Estimated by a model fitted to DFT

* HfZrO4 (Pc), Mg on Zr's site next to a vacancy of O, an ordered alloy: estimated HSE06 binding energy (positive if they attract) (Mg_Zr(-2) + v_O(0) → Mg_Zr–v_O(-2)) 0.06 eV
* monoclinic HfO2, La_Hf substitutional defect and one Ba atom in place of a host Hf atom on neighbouring sites: ML-predicted HSE06 binding energy evaluated at the host's own trapped hole's level 0.12 eV
* low quartz (SiO2), Ga_O-Ga_Si complex: estimated HSE06 (remark: shallow levels aren't counted) energy of the +3/+2 transition above the valence band top 0.75 eV
* ZnTe (F-43m), diffusing Cr interstitials in charge state +2, zinc-blende: ML-HSE06 migration barrier 0.71 eV
* β-Si3N4, Br_N-V_Si complex: estimated HSE06 defect-pair binding energy for Br_N(0) + v_Si(-4) → Br_N–v_Si(-4) 3.07 eV
* YOF, diffusing Ti interstitials in the 0 charge state, rhombohedral: ML-predicted HSE06 rate-limiting migration barrier 1.77 eV
* wurtzite AlN, Sb_Al-Ni_i pair: ML-predicted HSE06 (remark: shallow levels aren't counted) depth of the +2/+1 level below the CBM 2.26 eV
* monoclinic ZrO2, Ge on Zr's site next to interstitial Mn: ML-estimated HSE06 defect-pair binding energy for Ge_Zr(-2) + Mn_i(-1) → Ge_Zr–Mn_i(-3) 0.08 eV
* β-Ga2O3, Si_Ga-K_i complex: ML-predicted HSE06 energy released by the reaction Si_Ga(+1) + K_i(+1) → Si_Ga–K_i(+2) -0.36 eV
* sapphire (Al2O3), Hf_Al-Y_Al pair: surrogate HSE06 (remark: shallow levels aren't counted) transition level above valence band (+1/0) 6.46 eV
* BAs, vacancy-assisted Y on B sites (with V_B) [+1], zinc-blende: ML-HSE06 kinetic barrier to long-range diffusion 4.41 eV
* InGaZnO4 (P2/m), Al_In substitution paired with an indium vacancy, an ordered alloy: ML-HSE06 (remark: shallow levels aren't counted) thermodynamic +1/0 level above the valence band 0.56 eV
* Y2O3 (Ia-3), Lu migration by the vacancy mechanism, bixbyite, on Y's site, paired with a vacancy of Y, charge -3: surrogate r2SCAN diffusion barrier 2.91 eV
* 4H-SiC, single Cl atom replacing C in the first coordination shell of one Cl atom in place of a host C atom: estimated HSE06 binding energy (positive if they attract) (between neutral defects) 1.17 eV
* ceria (CeO2), carbon replacing an oxygen atom next to a Nb_Ce substitution: surrogate HSE06 (remark: shallow levels aren't counted) +1/-1 charge-state transition energy above the VBM 2.55 eV
* zinc-blende ZnS, chlorine atom occupying a sulfur site next to a Cl_i interstitial: ML-estimated HSE06 (remark: shallow levels aren't counted) location of ε(+2/0) above the valence band edge 0.59 eV
* zinc-blende InP, F_P-S_P complex: estimated HSE06 (remark: shallow levels aren't counted) location of ε(+3/+1) above the valence band edge 0.53 eV
* zinc-blende SiGe (F-43m), complex of a N atom occupying a Ge site and P at a Si site, an ordered alloy: ML-HSE06 binding energy (positive if they attract) (between neutral defects) 1.54 eV
* wurtzite GaN, lithium in place of one gallium atom paired with molybdenum at a gallium site: estimated HSE06 (remark: shallow levels aren't counted) +1/0 level below the conduction band minimum 1.73 eV
* tetragonal SrTiO3 (I4/mcm), calcium replacing a strontium atom paired with a tellurium atom occupying an oxygen site: estimated HSE06 binding energy (positive if they attract) (Fermi level at mid-gap) 0.09 eV
* wurtzite ZnO, Re atom occupying a Zn site beside Cl in place of one O atom: ML-HSE06 fixed-charge binding energy for Cl_O(+1) + Re_Zn(+3) → Cl_O–Re_Zn(+4) -1.92 eV
* bixbyite In2O3, substitutional Ag on the In site next to Si on the In sublattice: ML-estimated HSE06 binding energy with pair and constituents neutral 2.38 eV
* diamond, substitutional zinc on the carbon sublattice next to a carbon vacancy: ML-HSE06 (remark: shallow levels aren't counted) ε(-2/-3) referenced to the valence band edge 4.41 eV
* Ni (Fm-3m), vacancy-mediated As_Ni (V_Ni partner), fcc: estimated r2SCAN migration barrier 1.21 eV
* LaAlO3 (R-3c), Au interstitial with charge +1, rhombohedral: surrogate r2SCAN rate-limiting migration barrier 1.11 eV
* diamond cubic Si (Fd-3m), Na at an interstitial site and the Si monovacancy on neighbouring sites: ML-HSE06 binding energy (positive if they attract) (v_Si(0) + Na_i(+1) → v_Si–Na_i(+1)) 0.53 eV
* Mo, B(Mo) diffusing via V(Mo), bcc: ML-predicted r2SCAN kinetic barrier to long-range diffusion 1.36 eV
* zircon, ZrSiO4, Sc_Zr substitutional defect in the first coordination shell of the Al_Si substitutional defect: estimated HSE06 binding energy, neutral complex from neutral partners 0.5 eV
* Ge, +1 state of substitutional Se on the Ge sublattice diffusing with a Ge vacancy, diamond-cubic: ML-HSE06 kinetic barrier to long-range diffusion 1.54 eV
* wurtzite BeO, O-site S with an adjacent O vacancy, q = +2: estimated r2SCAN hopping barrier for long-range diffusion 3.4 eV
* MgO (Fm-3m), complex of Te on the O site and a V_O vacancy: ML-predicted HSE06 pair binding energy at total charge +4 -0.19 eV
* rutile GeO2 (P42/mnm), nearest-neighbor pair of an extra, interstitial K atom and a F_i interstitial: ML-HSE06 binding energy (positive if they attract) (F_i(+1) + K_i(+1) → F_i–K_i(+2)) 0.04 eV